Estimates from a network trained on simulations

- Si (111) with a WC overlayer, with segregated F: ML-r²SCAN with HSE06 band edges (remark: this method failed a lab check) Schottky barrier to the conduction band 0.45 eV
- Ti3Ir on Si(110): ML-r²SCAN with HSE06 band edges (remark: this method failed a lab check) Schottky barrier to the conduction band 0.34 eV
- TaB on GaN(0001): ML-r²SCAN with HSE06 band edges (remark: this method failed a lab check) Schottky barrier to the conduction band 0.95 eV
- ScPd on diamond(110): ML-r²SCAN with HSE06 band edges (remark: this method failed a lab check) Schottky barrier to the conduction band 4.36 eV
- diamond (110) with a CuAl2 overlayer: ML-r²SCAN with HSE06 band edges (remark: this method failed a lab check) Schottky barrier to the conduction band 4.44 eV
- ZnSe (001) with a Zr2Pd overlayer: ML-r²SCAN with HSE06 band edges (remark: this method failed a lab check) Schottky barrier to the conduction band 0.88 eV
- CdS (0001) with a ScNi overlayer: ML-r²SCAN with HSE06 band edges (remark: this method failed a lab check) Schottky barrier to the conduction band -0.36 eV
- HfOs on GaN(0001): ML-r²SCAN with HSE06 band edges (remark: this method failed a lab check) Schottky barrier to the conduction band 0.60 eV
- HfNi2Ga on Si(111), with segregated La: ML-r²SCAN with HSE06 band edges (remark: this method failed a lab check) Schottky barrier to the conduction band 0.35 eV
- AlN (0001) with a CoGa overlayer: ML-r²SCAN with HSE06 band edges (remark: this method failed a lab check) Schottky barrier to the conduction band 2.47 eV
- Be5Au on Si(110), with segregated S: ML-r²SCAN with HSE06 band edges (remark: this method failed a lab check) Schottky barrier to the conduction band 0.39 eV
- AlGaAs2 (001) with a MgAu overlayer: ML-r²SCAN with HSE06 band edges (remark: this method failed a lab check) Schottky barrier to the conduction band 0.95 eV